Q: What does ML-r2SCAN + spin-orbit coupling give for PbBa3S4 (No. 6)?
A: The electronic band gap at the r2SCAN+SOC level is 1.76 eV.

Q: What does ML-r2SCAN shifted to the HSE06 gap + spin-orbit coupling give for LiBiTeS (R3m)?
A: The birefringence in the long-wavelength limit is 0.40.

Task: estimate the ML-r2SCAN + spin-orbit coupling result for ZnErInO4 (No. 74).
Answer: spin splitting ΔEVB 0.00 meV

Task: estimate the ML-r2SCAN result for Sm2Y2Zn3AgPd4 (No. 1) (remark: 4f levels left out).
Answer: estimated fundamental gap including spin–orbit effects 0.00 eV

Q: What does ML-r2SCAN+rVV10 with HSE06 band edges give for RbTbSe2(10-14) on a SrTiO3(100) substrate, coincidence cell 2 (remark: 4f levels left out)?
A: The conduction band offset Ec(RbTbSe2) − Ec(SrTiO3) is 1.47 eV.

Task: estimate the ML-r2SCAN result for Y6SnGe2O3 (No. 12).
Answer: heat of formation with spin-orbit effects included -2.03 eV/atom

Q: What does ML-r2SCAN give for AuGdS2 (No. 166)?
A: The energy separation to the next conduction band of the same spin is 0.44 eV.

Q: What does ML-r2SCAN give for Sc2IrRhAu (No. 63)?
A: The position of the reflectivity dip is 450 nm.

Q: What does ML-r2SCAN+U give for TaNb2In2FeO12 (No. 38)?
A: The magnetisation μ0M is 0.002 T.

Q: What does ML-r2SCAN give for S2B2O5 (No. 14)?
A: The mean atomic volume is 14.0 Å3/atom.

Task: estimate the ML-r2SCAN result for BNi5 (No. 65).
Answer: hyperbolic bandwidth 0.000 eV

Task: estimate the ML-r2SCAN result for PdAgV2S4 (C2/m).
Answer: stiffness matrix element C13 51 GPa

Task: estimate the ML-r2SCAN result for Ba2Sr2La4MgCo (No. 12).
Answer: magnetisation μ0M 0.019 T

Q: What does ML-r2SCAN give for YPdNd (P-62m)?
A: The stiffness matrix element C44 is 18.7 GPa.

Task: estimate the ML-r2SCAN result for Sc5GdN6 (No. 12).
Answer: stiffness matrix element C66 154.4 GPa

Task: estimate the ML-r2SCAN+rVV10 result for SnH4 (No. 139).
Answer: cv at 298 K 0.563 J g⁻¹ K⁻¹

Task: estimate the ML-r2SCAN result for LaMgZn2Ga2 (P-3m1).
Answer: imaginary part of the dielectric function at 633 nm 26.0

Task: estimate the ML-r2SCAN result for NiAu2Al9 (P4/mmm).
Answer: E_coh 3.94 eV/atom

Q: What does ML-r2SCAN shifted to the HSE06 gap + spin-orbit coupling give for Tl2RbPb2Cl7 (I4/mmm)?
A: The refractive index n in the crystallographic c direction at λ = 589 nm is 2.07.

Q: What does ML-r2SCANh give for SnHf7O16 (Cc)?
A: The ρ is 9.7 g/cm^3.

Q: What does ML-r2SCAN give for NaYS4 (P4/nbm)?
A: The heat of formation with spin-orbit effects included is -1.43 eV/atom.

Task: estimate the ML-r2SCAN+U result for La5Co2O12 (No. 60).
Answer: energy separation to the next conduction band of the same spin 0.01 eV

Q: What does ML-r2SCAN give for Os2ZnAg (No. 123)?
A: The absorptive part of the interband relative permittivity at 1.25 eV is 33.9.

Q: What does ML-r2SCAN + spin-orbit coupling give for Ag7NbS6 (No. 7)?
A: The electronic band gap at the r2SCAN+SOC level is 1.09 eV.